# Output of a DFT surrogate for real and hypothetical materials

ScSbO$_4$ (space group I4$_1$md, No. 109); ML-r2SCAN shifted to the HSE06 gap; birefringence at 589 nm 0.084
Ca$_5$Y$_2$Te$_2$PbAu$_2$S$_8$ (space group P$\bar{1}$, No. 2); ML-DFT-r2SCAN; vibrational free energy (50 K) 29.1 meV/atom
Zn$_3$Te$_2$S (space group Cmc2$_1$, No. 36); ML-DFT-r2SCAN; refractive index 2.65
Ba$_2$CaMo$_3$O$_{12}$ (space group C2, No. 5); ML-DFT-r2SCAN; Young's modulus 56 GPa
Na$_2$Co(SeO$_3$)$_2$ (space group C2/m, No. 12); ML-r2SCAN+U; predicted least direct gap slope with log volume 0.64 eV
Ba$_4$SnP (space group P4/mmm, No. 123); ML-DFT-r2SCAN; elastic constant (C66) 18.6 GPa
AuO (space group I4/mmm, No. 139); ML-DFT-r2SCAN; least unscreened plasma energy over polarisations 1.31 eV
Ga19Ag3Se24S6 (space group Pnna); ML-r2SCAN+rVV10 shifted to the HSE06 gap; refractive index at 589 nm 2.68